{"compound": "CuZn2GaTe4", "space_group": "#121", "system": "Gd(Zn)", "method": "an ML model of the study of a defect (r²SCAN, against HSE06's band edges)", "remark": "further charges may be stable", "defect formation enthalpy at mid-gap EF under the growth conditions most favourable to the defect [eV]": 1.82}